Surrogate-model predictions

Task: estimate the ML-HSE06 result for the Cl_C-H_i pair in 3C-SiC (remark: shallow levels aren't counted).
Answer: E(+2/+1) − E_VBM 1.71 eV

Q: What does ML-predicted r2SCAN give for As atom at an interstitial site, q = +1 in HfO2 (polar orthorhombic)?
A: The migration barrier is 1.29 eV.

Task: estimate the surrogate HSE06 result for one Y atom in place of a host Zr atom immediately neighbouring Ag at a site normally held by Zr in HfZrO4 [Pc] (an ordered alloy).
Answer: pair binding energy for a Fermi level at the host's own trapped hole's level 0.65 eV

Task: estimate the surrogate r2SCAN result for arsenic migration by the vacancy mechanism in SiO2 [P3221] (α-quartz, on O's site, paired with a vacancy of O, charge +1).
Answer: migration barrier 3.79 eV